- amorphous Ti80Ca20: ML-r2SCAN (remark: a learned potential made the glass; the modulus is about 15% above a fully relaxed glass's) Young's modulus 52.2 GPa
- non-crystalline H28Si72 (1.895 g/cc): ML-r2SCAN+rVV10 (remark: a learned potential made the glass) Young's modulus 64 GPa